ML-r²SCAN+rVV10 predicts that Cu as a dilute alloying solute in rhombohedral tellurium (R$\bar{3}$m) has a solution energy relative to the elemental solute of 0.27 eV.

ML-r²SCAN+U predicts that tetragonal mercury(II) molybdate(101) surface (I4$_1$/a) has an E$_{vac}$ − E$_{VBM}$ of 7.46 eV.

ML-DFT-r2SCAN gives the AuIn$_2$–Ga$_2$AsSb(110) interface an interface energy per unit area of 0.60 J m⁻².

ML-DFT-HSE06 predicts that the Cl$_{\mathrm{O}}$ defect in orthorhombic strontium yttrium oxide (Cmcm) (remark: further charges may be stable) has an ε(+1/0) − E$_v$ of 4.69 eV.

ML-r²SCANh gives Li3LaN2 (Ia-3) a total (electronic + ionic) dielectric constant of 18.4.

ML-DFT-r2SCAN predicts that hexagonal Hf$_6$PtSb$_2$(11$\bar{2}$1) surface (P$\bar{6}$2m) has an E$_{surf}$ of 1.76 J m⁻².

ML-DFT-r2SCAN predicts that RuO2 on InAs(001) has an interface energy per unit area of -1.00 J m⁻².

an ML model of a dielectric-dependent hybrid + spin-orbit coupling gives KNbO3/Ba0.5Sr0.5TiO3 on SrHf0.25Ti0.75O3(001) (remark: this method failed a lab check) a valence band lineup (first layer measured from the second layer) of -0.25 eV.

an ML model of a dielectric-dependent hybrid + spin-orbit coupling gives the interface of KNbO$_3$ with SrHfO$_3$, coherently strained to (001)-oriented SrTiO$_3$ (remark: this method failed a lab check) a valence band lineup (first layer measured from the second layer) of 0.28 eV.

ML-DFT-r2SCAN gives cubic calcium magnesium tungstate(210) surface (Fm$\bar{3}$m) an E$_{surf}$ of 1.23 J m⁻².

ML-DFT-r2SCAN gives trigonal LaCo$_8$Si$_{16}$Pd(2$\bar{1}$$\bar{1}$2) surface (P31m) a ΔE$_{ads}$(NH$_3$) at the r²SCAN level of -1.15 eV.

ML-r²SCAN+rVV10 predicts that a-YBaZrAlO$_x$ (Y:Ba:Zr:Al = 60:17:15:8) (remark: a learned potential made the glass) has a ΔE$_f$ of -3.65 eV atom⁻¹.

ML-r²SCAN+rVV10 gives orthorhombic LiV$_2$Te$_4$ (Imma) (remark: without LO-TO splitting) a highest optical phonon frequency at Γ of 300 cm⁻¹.

an ML model of a dielectric-dependent hybrid + spin-orbit coupling predicts that the interface of NaNbO$_3$ with KTa$_{0.25}$Nb$_{0.75}$O$_3$, coherently strained to (001)-oriented LaAl$_{0.25}$In$_{0.75}$O$_3$ (remark: this method failed a lab check) has a conduction band lineup (second layer measured from the first layer) of -0.15 eV.

ML-r²SCAN+rVV10 predicts that monoclinic KAg$_2$PSe$_3$S(010) surface (Cm) has an E$_{surf}$ of 0.41 J m⁻².

ML-r²SCAN+U predicts that cubic TeMg$_2$O$_4$ (Fd$\bar{3}$m) (at 300 kelvin) has a lattice thermal conductivity κ$_l$ in the absence of isotopic disorder of 6.7 W/(m·K).

ML-DFT-r2SCAN gives Co–Ta–W–B amorphous alloy (49 at.% Co, 8 at.% Ta, 7 at.% W and 36 at.% B) (remark: a learned potential made the glass) a ΔE$_f$ of -0.07 eV atom⁻¹.

ML-DFT-r2SCAN gives a-TaBiTiO$_x$ (Ta:Bi:Ti = 60:36:4) (remark: a learned potential made the glass) a static k value of 24.0.

ML-r²SCAN+rVV10 gives orthorhombic H$_{13}$Pt$_7$C$_7$N$_3$O$_6$ (Cmc2$_1$) an effective mass of electrons of 0.81 m_0.

ML-DFT-HSE06 predicts that orthorhombic rubidium tetrafluoroberyllate(100) surface (Pnma) (from the bulk band edges) has an E$_{vac}$ − E$_{VBM}$ of 8.28 eV.

ML-DFT-r2SCAN predicts that monoclinic Zr$_2$PdSn$_2$ (C2/m) has a plasma frequency ω$_p$ of 2.54 eV.

ML-DFT-r2SCAN gives ScNi4Al (F-43m) a heat of formation of -0.47 eV atom⁻¹.

ML-r²SCAN with HSE06's shift predicts that a-Al-Sc-B-O-N (cation ratio Al:Sc:B = 63:29:8, N/(N+O) = 0.36) (remark: a learned potential made the glass; this method failed a lab check) has a predicted Tauc gap of 4.38 eV.

ML-DFT-r2SCAN predicts that tetragonal RuIr$_2$Zn(103) surface (P4/mmm) has an E$_{surf}$ of 2.30 J m⁻².